Output of a DFT surrogate for known or invented materials (not calculations).

Within ML-HSE06, F on O's site in TeO2 in P212121 (remark: further charges may be stable) is found to have a transition level above valence band (0/-1) of 3.13 eV.
BaSi6 on Si(001), with segregated Zr was studied in ML-r2SCAN with HSE06 band edges (remark: this method failed a lab check), where its electron barrier equals 0.28 eV.
Within ML-r2SCAN+rVV10 with HSE06 band edges, tetragonal ZrO2(001) on an AgAlS2(101) substrate is found to have a valence offset (film less substrate) of -2.86 eV.
Y6HI12 in R-3 was studied in ML-r2SCAN, where its energy of formation equals -1.46 eV per atom.
Within ML-r2SCAN, ReMo2Sr2TlO12 in I4_1/a is found to have a shear modulus of 22.1 GPa.
Zr3MnN4 in R-3m was studied in ML-r2SCAN, where its resistivity at 300 K equals 73 μΩ cm.
Sr2MnGaSe4 in Pmn21 was studied in ML-r2SCAN, where its energy of formation equals -1.48 eV per atom.
the ScP/4H-SiC(0001) interface was studied in ML-r2SCAN with HSE06 band edges (remark: this method failed a lab check), where its electron barrier equals 1.46 eV.
Within ML-r2SCAN, Lu3Y5O12 in R-3 (temperature: 300) is found to have a mean lattice thermal conductivity with one isotope of each element at 300 K by the Boltzmann equation in r2SCAN of 11.5 W/(m K).
Within ML-r2SCAN+rVV10, Cd3Mg2Te5S3 in C2 is found to have a shear modulus of 12.1 GPa.
Within ML-r2SCAN, PdCr2B2 in Immm is found to have an energy of formation of -0.23 eV per atom.
the RhPb/CdSe(0001) interface was studied in ML-r2SCAN, where its interface energy equals 0.34 J/m².
Pt2RaBaSe6 in P-1 was studied in ML-r2SCAN+rVV10, where its predicted band gap equals 0.82 eV.
the Ag(100)/single-layer SnSe contact was studied in ML-r2SCAN+rVV10 with HSE06 band edges (remark: this method failed a lab check), where its electron barrier equals 0.58 eV.
amorphous Si65Ta23Al12 oxide was studied in ML-r2SCAN (remark: a learned potential made the glass), where its formation energy equals -2.93 eV/atom.
the Pd4ThLu7(01-13) surface in P-3m1 was studied in ML-r2SCAN, where its work function equals 3.35 eV.
Within ML-r2SCAN, the FeRbS2(010) surface in C2/c is found to have an ionization potential of 4.42 eV.
Within ML-r2SCAN+D4, Sb7ZrGe8Te20 in P3m1 is found to have a predicted band gap of 0.00 eV.
a Cu(001) coating on BeO(10−10) was studied in ML-r2SCAN+rVV10 (remark: this method failed a lab check), where its work of separation equals 0.71 J/m².
Ga2Te3 in R-3m was studied in ML-r2SCAN+D4, where its shear modulus equals 13.6 GPa.
Within ML-HSE06 + spin-orbit coupling, the junction between In0.1875Al0.125Ga0.6875As and InxAl1−xP (x = 0.1875), (001) orientation, at the in-plane lattice constant of InP (remark: this method failed a lab check) is found to have an electron barrier from the first layer into the second of 0.19 eV.
LaRb3Cl6 in R-3 was studied in ML-HSE06, where its electronic permittivity equals 2.37.
Ti2MnS4 in R-3 was studied in ML-r2SCAN, where its energy of formation equals -1.46 eV per atom.
ordered Rb9In1.5Ga2.5Sb6.5P0.5 in P-1 was studied in ML-r2SCAN, where its mean lattice thermal conductivity with one isotope of each element at 300 K by the Boltzmann equation in r2SCAN equals 0.314 W/(m K).
Within ML-r2SCAN, Cu2Y4S5 in I4/mmm is found to have an energy of formation of -1.83 eV per atom.
the PtTe/single-layer MoS2 contact was studied in ML-r2SCAN+rVV10, where its unrelaxed work of separation equals 0.33 J/m².
Within ML-HSE06+D3, CuSeO3F in Pbca is found to have an energy of formation of -0.83 eV per atom.
the EuCl3·6H2O(001) surface in P2/c (from the bulk band edges) was studied in ML-r2SCAN+rVV10, where its ionization potential equals 7.21 eV.
β-Al1.5Ga0.5O3/β-In0.25Ga1.75O3 on β-Al1.25In0.25Ga0.5O3(001) was studied in an ML model of a dielectric-dependent hybrid + spin-orbit coupling (remark: this method failed a lab check), where its electron barrier from the first layer into the second equals -1.52 eV.
Within ML-r2SCAN, CoFe12Al6Ge4 in P4/mmm is found to have a plasma frequency of 2.53 eV.
TePd4Cu in C2/m was studied in ML-r2SCAN, where its predicted band gap equals 0.00 eV.
A single B ↔ Mg site swap in Ni3MgLaB in P6/mmm (charge: 0) was studied in ML-r2SCAN, where its energy to exchange two nearby atoms equals 2.32 eV.